Estimated by a model fitted to DFT

With surrogate r²SCAN+rVV10, we obtain for orthorhombic aluminum titanate (010) covered by orthorhombic Pt<sub>2</sub>Ge<sub>3</sub> (100) (remark: this method failed a lab check: work of separation) a separation work of 0.89 J/m^2.